Machine-learning estimates, not calculations

ML-predicted HSE06 gives Be at a C site paired with interstitial Ni in C in Fd-3m a fixed-charge binding energy for Be_C(-2) + Ni_i(+1) → Be_C–Ni_i(-1) of 3.77 eV. estimated HSE06 predicts that Sr in place of one Al atom paired with a Zn_Al substitution in corundum (Al2O3) has a binding energy (positive if they attract) (Fermi level at mid-gap) of -0.4 eV. ML-estimated HSE06 predicts that Se substituting N and migrating via a N vacancy in charge state 0 in BN (hexagonal) has a migration energy of 6.07 eV. ML-predicted HSE06 predicts that Ni on the Hf sublattice adjacent to a single Zr atom replacing Hf in baddeleyite-type HfO2 (remark: shallow levels aren't counted) has a +1/0 charge-state transition energy above the VBM of 0.61 eV. ML-estimated r2SCAN predicts that Si_i carrying total charge +2 in SrTiO3 (tetragonal) has a rate-limiting migration barrier of 1.24 eV. estimated HSE06 gives an interstitial Ni atom directly beside one Fe atom in an interstitial position in 4H-SiC (remark: shallow levels aren't counted) an energy of the +1/0 transition below the conduction band bottom of 1.08 eV. surrogate HSE06 predicts that a Mg_Al substitution paired with Ni on the Al site in w-AlN has a binding energy of the complex formed via Mg_Al(0) + Ni_Al(0) → Mg_Al–Ni_Al(0) of 0.44 eV. ML-estimated r2SCAN predicts that Be on interstitial sites with charge +2 in rhombohedral YOF has a migration energy of 1.19 eV. estimated HSE06 predicts that a Ga_O substitution beside B in place of one Be atom in wurtzite BeO (remark: shallow levels aren't counted) has a -1/-2 charge-state transition energy above the VBM of 6.58 eV. ML-predicted r2SCAN gives the +1 state of interstitial N in LaAlO3 (rhombohedral) a long-range migration barrier of 1.58 eV. ML-estimated HSE06 gives the H interstitial adjacent to the C interstitial in monoclinic ZrO2 a binding energy for C_i(0) + H_i(+1) → C_i–H_i(+1) of 0.84 eV. ML-estimated HSE06 gives I on the O sublattice and an extra Be atom between lattice sites side by side in anatase (TiO2) a binding energy in the neutral charge state of -0.23 eV. estimated r2SCAN predicts that interstitial tungsten diffusion in In2O3 in Ia-3 (bixbyite, charge +6) has a migration barrier of 1.8 eV. ML-estimated r2SCAN predicts that Hf_i in the +4 charge state in CdTe in F-43m (zinc-blende) has a migration barrier of 1.46 eV. estimated HSE06 predicts that Re replacing a Ga atom beside Ca at a Ga site in wurtzite GaN has an energy gain upon Ca_Ga(-1) + Re_Ga(+2) → Ca_Ga–Re_Ga(+1) of 1.17 eV. ML-predicted HSE06 gives a nearest-neighbor pair of La at a Ga site and As at a Ga site in ZB GaAs a binding energy (positive if they attract) (As_Ga(+1) + La_Ga(0) → As_Ga–La_Ga(+1)) of 0.17 eV. surrogate HSE06 predicts that the Al_Ga-Cl_i complex in β-Ga2O3 has a binding energy of the +1 complex of 0.17 eV. estimated HSE06 gives Ti substituting Ge and migrating via a Ge vacancy, q = +1 in Ge in Fd-3m (diamond-cubic) a migration barrier of 1.31 eV. ML-estimated HSE06 gives O replacing a Te atom next to a vacancy on the Te site in ZnTe in F-43m a binding energy (positive if they attract) (O_Te(0) + v_Te(+2) → O_Te–v_Te(+2)) of 0.28 eV. ML-HSE06 gives F in interstitial configuration in charge state +1 in ZnO (wurtzite) a kinetic barrier to long-range diffusion of 1.96 eV. surrogate HSE06 predicts that the nearest-neighbour pair of interstitial H and an interstitial Na atom in α-quartz SiO2 (remark: shallow levels aren't counted) has a transition level above valence band (+2/0) of 3.68 eV. ML-estimated HSE06 predicts that magnesium substituting for silicon beside boron in place of one germanium atom in zinc-blende SiGe in F-43m (an ordered alloy) has a binding energy (Fermi level at the conduction band's bottom) of -0.54 eV. ML-predicted HSE06 predicts that the F_Si-In_Si complex in silicon (remark: shallow levels aren't counted) has a location of ε(+1/0) above the valence band edge of 0.66 eV. ML-HSE06 predicts that the 1NN complex of the N-on-Si substitution with Sn substituting for Si in beta-Si3N4 has a binding energy for all-neutral constituents of 0.54 eV.